Estimates, from a fitted model

# ML-estimated formation enthalpy [eV/atom]; ML-estimated melting point T_m [K]; ML-estimated thermal conductivity [W/(m K)]
ScPt2 is -1.01, 2100, 13.3
IrO₇Sm₃ is -2.90, 2000, 2.72
Co₂InMn is -0.10, 1500, 15.7
YIn₁.₉₆Ge₀.₀₄ is -0.57, 1400, 12.4
I₆K₂Ti is -1.22, 740, 0.490
Rh₃Sn is -0.33, 1800, 21.2
LiO₂P is -2.33, 810, 4.28
Ge₇Zr₁₀ is -0.93, 2400, 13.5
As₄Mo₆Nb₂O₂₉Sn₂ is -1.93, 1100, 2.09
HoO₃Pr is -3.83, 2400, 2.07
Dy₁.₈₁Eu₀.₁₉Ru₂O₇ is -2.48, 2000, 3.23
Cd₇Re₄ is 0.26, 1400, 17.7
Cu0.23Li0.69Co2.07Se4 is -0.50, 1100, 1.69
Nd₂Pb₂S₇ is -1.27, 1300, 0.76
CrIn3Os is -0.01, 1200, 3.61
TiGe is -0.68, 1800, 7.8
La3Nb4Ge8 is -0.71, 1900, 4.37
La₃Ti is -0.04, 1100, 8.2
O5Si3 is -2.95, 1000, 10.2
La3Si7 is -0.63, 1700, 23.6
Cu₈SnTe₆ is -0.17, 1100, 1.09
Bi₂Se₂.₁₄Te₀.₈₆ is -0.25, 950, 0.98
Be₃P₂ is -0.49, 2000, 19.6
Cl₁₂CuSb₂ is -0.79, 380, 1.13
Cl₃CrIK is -1.50, 730, 0.96
Li2SeO3 is -1.77, 900, 2.01
Hf₃Lu₆Mn₂O₁₇ is -3.58, 2300, 2.53
F₈Sn₃ is -2.47, 610, 1.14
Na4CdO3 is -1.43, 1200, 4.49
AuBr₂ is -0.17, 510, 1.05
BeBr₄Fe is -0.99, 710, 1.55
AgO₅PSi is -2.33, 1100, 1.96